Neural-network predictions for real and hypothetical materials

amorphous Ge35As13Si13S39 / an ML model of a learned potential / density: 3.28 g/cm3
ZrVGe in I4/mmm, (112) surface / ML-PBEsol / E_vac − E_F: 4.30 eV
tetragonal V2DyO4 in #109 / ML-r²SCAN+U / B_0: 181 GPa
zinc oxide (10-10)/barium fluoride (111) heterointerface / ML-r²SCAN+rVV10 with HSE06 band edges / band offset VBM(ZnO) − VBM(BaF2): 3.06 eV
amorphous SiO2/HfO2 with an oxide layer of 75% Mo and 25% Lu / ML-r2SCAN (remark: a learned potential made the glass; this method failed a lab check; the HfO2 is largely crystalline) / ΔV_th: -0.166 V
rhenium(0001)/1L-WSi2N4 / ML-r²SCAN+rVV10 with HSE06 band edges (remark: this method failed a lab check) / n-type barrier height: 0.88 eV
silver(100)/1L-PbI2 / ML-r²SCAN+rVV10 with HSE06 band edges (remark: this method failed a lab check) / n-type barrier height: -0.25 eV
monoclinic ordered SnTe0.5S0.5 in #11, (10-1) face, from the bulk band edges / ML-r2SCAN / VBM depth below vacuum: 4.45 eV
Ni in Im-3m, dilute Ta solute / ML-r2SCAN / solution enthalpy referenced to the pure solute element: -0.98 eV
rhombohedral SnAg2TeO6 in #146 / ML-r2SCAN / predicted band-gap energy: 0.61 eV
Pmn21 WTe2(001) on P-3m1 Pr2O2Se(0001) / ML-r²SCAN+rVV10 with HSE06 band edges (remark: this method failed a lab check; 4f levels left out) / n-type barrier height: 2.53 eV
GaSb0.875As0.125/In0.125Al0.375Ga0.5Sb on Al0.875Ga0.125As(001) / ML-HSE06 + spin-orbit coupling (remark: this method failed a lab check) / band offset VBM(GaAs0.125Sb0.875) − VBM(In0.125Al0.375Ga0.5Sb): 0.01 eV
orthorhombic Ga7Fe2MgSr in #55, (201) face / ML-r2SCAN / E_vac − E_F: 3.81 eV
a-Ag16S84 (at.%) / ML-r2SCAN (remark: a learned potential made the glass) / static k value: 11.1
amorphous Si83Co17 oxynitride with 11% N / ML-r²SCAN+rVV10 (remark: a learned potential made the glass) / density: 2.64 g/cm3
orthorhombic Fe2Cr2Lu in #71, (101) face / ML-r2SCAN / E_vac − E_F: 3.49 eV